Rough figures, taken from calculations and perturbed at random.

Note that the approximate DFT-HSE06 metastable (0/+) CTL below the CBM for the V_La-N_O complex in rhombohedral LaAlO3 (remark: the host may rearrange around N_O–v_La(0)) is about 3.25 eV.
The segregation energy with respect to a bulk site that approximate r2SCAN (Ansatz, on VASP's structure, k points: 4) assigns to As for Si in the film (site 3, with 3 Y and 3 Si as neighbours) at a contact of amorphous Y0.33Si0.67 on Si, sample 4 is about -1.43 eV.
With exchange and correlation described by approximate DFT-r2SCAN, the shift in band alignment of In0.25Ga0.75As with respect to GaAs for Bi in place of As at the interface of In0.25Ga0.75As on GaAs(001) (0.78×10¹⁴ per cm²) is -0.01 eV.
Our approximate DFT-HSE06 estimate of the metastable (2+/3+) CTL below the CBM for the S_O-Na_Zn complex in wurtzite ZnO (P6_3mc, #186) is 0.6 eV.
The energy of segregation to the interface from within GaAs that approximate DFT-HSE06 assigns to the Na interstitial at the interface between GaAs and the Ge(110) substrate (1.46×10¹⁴ atoms/cm²) is about -0.1 eV.
The grain boundary segregation energy per defect for the Co Σ11(113) GB with N segregated to interstitial site 1 in a 2× supercell, according to approximate r2SCAN (VASP), is about -0.30 eV.
Applied to diffusion of interstitial Au in tetragonal SrTiO3 (q=+1), approximate DFT-HSE06 gives the Em (3D) as about 1.9 eV.
Checked the approximate DFT-r2SCAN metastable (4+/5+) CTL above the VBM for the Li_Ga-C_N complex in alpha-GaN (remark: C_N–Li_Ga(+5) can rearrange into a lower defect; C_N–Li_Ga(+5) may not be converged; C_N–Li_Ga can rearrange into a lower defect) and got about -0.65 eV.
The (0/2+) CTL below the CBM for the H_i-Ga_Zn complex in Ga1 In1 O4 Zn1 (P2/m, #10, alloy with ordered site occupancy) (remark: at or just beyond a band edge in HSE06), according to approximate PBE0, is about -0.3 eV.
The approximate DFT-r2SCAN prediction for the lowest obtained energy ΔE_min at 4.6 Å defect spacing and charge -1, measured from the closest-pair configuration of the Sn_Ge-Ga_Si complex in zinc-blende SiGe (alloy with ordered site occupancy) is about -0.2 eV.
